These calculated values have been blurred a little, so none is exact.

For Zn on Ga's site next to a vacancy of Ga in InGaZnO4 (P2/m, an ordered alloy) (remark: Zn_Ga–v_Ga(-4) may not be converged), the (3−/4−) CTL above the VBM at the approximate HSE06 level of theory is about 2.25 eV.
Approximate r²SCAN puts the acceptor ionization energy (0/−) for S_As–Cu_Ga in gallium arsenide at about 0.4 eV.
When a vacancy of C next to interstitial H in 4H-SiC (P63mc) is treated with approximate r²SCAN, the (+/0) CTL above the VBM is about 1.4 eV.
If you need the (+/−) CTL above the VBM for V_Se–In_Zn in zinc selenide, approximate HSE06 gives about 2.2 eV.
Here the (−/2−) CTL above the VBM for H_i–Ta_Hf in monoclinic hafnia (No. 14) is given by approximate HSE06 as about 5.56 eV.
Within the approximate PBE0 approximation, the (0/5−) CTL above the VBM for F on O's site next to Si on La's site in hexagonal La2O3 (P-3m1) (remark: some electrons of F_O–Si_La(-5) may be the host's own; F_O–Si_La(-5) may not be converged; the host may rearrange around F_O–Si_La(-5)) takes the value 4.98 eV.
When the point defect Si_Hf in monoclinic hafnia (No. 14) is treated with approximate r²SCAN, the acceptor ionization energy (0/−) is about 3.84 eV.
Applied to V_O–Al_Si in disilicon dinitride oxide (No. 36) (remark: at or just beyond a band edge in HSE06), approximate HSE06 gives the (−/2−) CTL above the VBM as 6.51 eV.
With exchange and correlation described by approximate r²SCAN, the (3−/5−) CTL above the VBM for H_i–Ta_Hf in HZO (No. 7, ordered arrangement of the alloy atoms) (remark: some electrons of Ta_Hf–H_i(-3) may be the host's own; some electrons of Ta_Hf–H_i(-5) may be the host's own; Ta_Hf–H_i(-5) may not be converged) is about 4.55 eV.
